Crystal & Space group & Case & Theory & Result \\
\hline
Ba6AgN2 & C2/m & (11-1) surface & ML-r2SCAN+rVV10 & γ$_{surf}$ 0.33 J m-2 \\
CuInAlTe4 & P-1 & - & ML-r2SCAN+rVV10 & incompressibility 27.4 GPa \\